Surrogate-model predictions

Task: estimate the estimated r2SCAN+rVV10 result for YNi2(111) covered by TiW(111) [bcc (111)].
Answer: work per unit area to separate the interface into two free surfaces 3.87 J/m²

Q: What does estimated r2SCAN+rVV10 give for Pnma SrRuO3(010) on Fm-3m LiF(100) (remark: this method failed a lab check: work of separation)?
A: The work per unit area to separate the interface into two free surfaces is 1.23 J/m².

Task: estimate the estimated r2SCAN+rVV10 result for Cmcm TiSi2(010) on Im-3m V(111).
Answer: work per unit area to separate the interface into two free surfaces 5.03 J/m²

Task: estimate the estimated r2SCAN+rVV10 result for Pnma YCuS2(100) on Pm-3m KMgF3(100).
Answer: work per unit area to separate the interface into two free surfaces 0.51 J/m²

Q: What does estimated r2SCAN+rVV10 give for SrHg(110) covered by Ta3Al2C(110)?
A: The work per unit area to separate the interface into two free surfaces is 2.12 J/m².

Task: estimate the estimated r2SCAN+rVV10 result for In2Ge2O7(010) covered by TaNi3(001) (remark: this method failed a lab check: work of separation).
Answer: work per unit area to separate the interface into two free surfaces 2.11 J/m²

Task: estimate the estimated r2SCAN+rVV10 result for PrOI(001) covered by Cd(10-11) (remark: this method failed a lab check: work of separation).
Answer: work per unit area to separate the interface into two free surfaces 0.25 J/m²

Task: estimate the estimated r2SCAN+rVV10 result for Pm-3m TbHg(100) on I4/mcm Nb5Si3(110).
Answer: work per unit area to separate the interface into two free surfaces 3.13 J/m²